formula; space group; case; theory; remark; result
Pd8In2As; P4/mmm; -; ML-r²SCAN; -; bulk modulus 159 GPa
Li2AgBiS3(100); P213; -; ML-r2SCAN+rVV10; -; ionization energy 5.4 eV
tetragonal TiAl3 (001) deposited on rhombohedral HgIn (01-12); -; -; ML-r2SCAN+rVV10; this method failed a lab check; work of separation 2.2 J/m²
Ba3MnMo2O9; C2; -; ML-r2SCAN+U; -; shear modulus 71 GPa
Bi (0001) on top of Ti-terminated orthorhombic perovskite-structured CaTiO3 (010); -; -; ML-r2SCAN+rVV10; this method failed a lab check; work of separation 0.4 J/m²
Mg11As4Se5; C2; -; ML-HSE06; -; estimated band gap 2.2 eV
tetragonal Sr3Ti2O7 (001) contacted by hexagonal TaS2 (0001); -; -; ML-r2SCAN+rVV10 with HSE06 band edges; this method failed a lab check; electron barrier 3.0 eV
Cs2Fe(NO3)4; P-1; (01-1) surface, from the bulk band edges; ML-r2SCAN+U; -; ionization energy 5.7 eV
carborundum (SiC); P3m1; vanadium-on-silicon substitution; ML-HSE06; further charges may be stable; transition level above valence band (0/-1) 2.1 eV
Y7V8AsO32; I-4; -; ML-r²SCAN; without LO-TO splitting; highest zone-center phonon frequency 896 cm-1
ML GaSe/NbSe2 interface; -; -; ML-r2SCAN+rVV10 with HSE06 band edges; this method failed a lab check; electron barrier 2.2 eV
Ga (010) on top of Mo-terminated A15-structured Mo3Si (001); -; -; ML-r2SCAN+rVV10; this method failed a lab check; work of separation 2.9 J/m²
La2AuIn2; C2/m; -; ML-r²SCAN; -; plasma frequency 2.3 eV
HgCr2O7; P21/c; (110) surface; ML-r²SCAN; -; surface energy 0.2 J/m2
Si/a-Zr0.9Al0.1O1.95 interface; -; -; ML-r2SCAN with hybrid band edges; "a learned potential made the glass; this method failed a lab check"; electron barrier 1.2 eV
monolayer GaTe on Tl(10-10); -; -; ML-r2SCAN+rVV10; -; unrelaxed work of separation 0.3 J/m²